formula  symmetry  method  remark  result
hexagonal Cl8K6Mg  P6_3/mmc  ML-r2SCAN shifted to the HSE06 gap  -  estimated blueshift of the absorption onset from the bandgap 0.055 eV
tetragonal Al2TiZr9  P4/mmm  ML-r2SCAN  -  maximum plasma frequency 2.76 eV
Cmce Ga(111) on Fm-3m KCl(100), fit 2  -  ML-r2SCAN+rVV10  -  d_min (film–substrate) 2.68 angstrom
orthorhombic Co3Ir5  Amm2  ML-r2SCAN  -  imaginary dielectric function ε2 (interband only) at 0.5 eV 149
Zn(0001) on VN(110) (rock salt structure)  -  ML-r2SCAN+rVV10  this method failed a lab check  metal–substrate work of adhesion Wa (not exceeding 2σ_metal) 1.15 J/m²
cubic AuTa3  Pm-3n  ML-r2SCAN  -  product of resistivity and mean free path 10.1 ×10⁻¹⁶ Ω m²
orthorhombic RuTcV4  Cmmm  ML-r2SCAN  -  magnitude of the spin polarisation P at the Fermi energy 3.6 %
GaSb/In0.125Al0.875Sb on AlP0.0625Sb0.9375(001)  -  ML-HSE06 + SOC  -  estimated bandgap of the second layer 1.37 eV
triclinic Cs4F12LaRbZr  P-1  ML-r2SCAN shifted to the HSE06 gap  -  direct absorption onset at α = 10 μm⁻¹ 9.11 eV
VCe6Zn2  P-1  ML-r2SCAN  -  imaginary dielectric function ε2 (interband only) at 5 eV 5.56
orthorhombic AcAlO6Y2  Pccn  ML-r2SCAN + SOC  -  energy separation of the spin-split valence bands 0.00 meV
trigonal Cl6Mg2Sr  P-31m  ML-r2SCAN+rVV10 shifted to the HSE06 gap  -  ideal solar conversion efficiency of a 0.5 micron thick PV cell without phonon-assisted absorption 0.0 %
rhombohedral Al4C3(0001)/cubic Y2Ti2O7(110) junction  -  ML-r2SCAN+rVV10  -  interfacial dipole energy 0.74 eV
Si2H10Zr2Br10N2  C2/c  ML-r2SCAN+rVV10  -  electron DOS mass mde 7.0 m_0
rhombohedral Co8La3Mg  R3m  ML-r2SCAN  -  negative of the ratio of the real to the imaginary part of the permittivity at 633 nm 0.10
monoclinic CaN4Ra  C2  ML-r2SCAN  -  estimated electronic band gap Eg with SOC included 0.00 eV